ML estimates for real and hypothetical materials (not simulated directly).

[ML-PBEsol] La3Mg2 (I4/mmm): resistivity at 300 K = 91 μΩ cm
[ML-r²SCAN+rVV10] tetragonal YSi₂(001)/ZnIn₂Te₄(100) junction (remark: this method failed a lab check): work of separation = 0.62 J/m²
[ML-r²SCAN+rVV10] Bi₂In₂Nb₂O₉F₄ (Imma): formation energy = -2.46 eV per atom
[ML-r²SCAN+rVV10] MgO(100)/PdAs₂(100) junction (remark: this method failed a lab check): work of separation = 0.45 J/m²
[ML-r²SCAN+rVV10] amorphous titanium lanthanum tantalum tungsten oxide (La/(Ti+La+Ta+W) = 0.28, Ta/(Ti+La+Ta+W) = 0.26, W/(Ti+La+Ta+W) = 0.11) (remark: a learned potential made the glass): formation energy = -3.27 eV/atom
[an ML model of a dielectric-dependent hybrid + SOC] LaGa0.5Y0.5O3/LaAl0.25Sc0.75O3 on PrScO3(001) (remark: this method failed a lab check): electron barrier from the first layer into the second = -0.45 eV
[ML-r2SCAN] Cu₂Nb₃Zr₃Ca₂Sb₅ (Pm): plasma frequency = 2.08 eV
[ML-r²SCAN with HSE06 band edges] Mo3Ga on AlP(001) (remark: this method failed a lab check): electron barrier = 0.65 eV
[ML-r2SCAN] Ga₃Ru₄ (P6₃/m), (101̄0) surface: work function = 4.65 eV
[ML-r2SCAN] RhRuGd₃O₈ (P2₁/c): shear modulus = 67 GPa
[ML-HSE06] Ag2HgTcF8 (P2/m): estimated band gap = 2.71 eV
[ML-r²SCAN+rVV10 with HSE06 band edges] wolframite-type InTaO₄(1̄11) with a Nb(110) overlayer: electron barrier = 1.40 eV